Estimated by a model fitted to DFT

Formula	Functional	Remark	Interfacial work of separation [J m⁻²]
Ir(111) on B2O3(01−11) (trigonal boria structure)	estimated r2SCAN+rVV10	this method failed a lab check: a work of adhesion's change between two substrates	0.48
L12 VIr$_3$ (100) deposited on hexagonal CrSb (10-10)	estimated r2SCAN+rVV10	-	3.77
Cmcm Y3Ge4(001) on C2/c LuNbO4(010)	estimated r2SCAN+rVV10	this method failed a lab check: work of separation	1.27
P6322 Ni3N(0001) on P21/m HfTe3(001)	estimated r2SCAN+rVV10	-	1.86
WC-type MoP (10-10) deposited on monoclinic Nb$_2$Se$_3$ (10-1)	estimated r2SCAN+rVV10	-	0.59
hexagonal Sr (10-11) deposited on tetragonal Y$_2$BiO$_2$ (001)	estimated r2SCAN+rVV10	-	2.03
C15 NdMg$_2$ (110) deposited on cubic LaMg$_2$ (100)	estimated r2SCAN+rVV10	-	1.76
hexagonal Ti$_5$Si$_3$ (10-10) deposited on cubic CsAu (110)	estimated r2SCAN+rVV10	this method failed a lab check: work of separation	1.51
Fm-3m Rh(100) on I4/m Ta4N5(001)	estimated r2SCAN+rVV10	-	3.6
P63/mcm Y5Ge3(0001) on P63/mmc Ti(0001)	estimated r2SCAN+rVV10	-	2.87
Ba(110) on GeO2(100) (rutile structure)	estimated r2SCAN+rVV10	this method failed a lab check: a work of adhesion's change between two substrates	2.09
P4/mcc NbTe4(100) on P42/nmc Nb4O5(100)	estimated r2SCAN+rVV10	-	1.95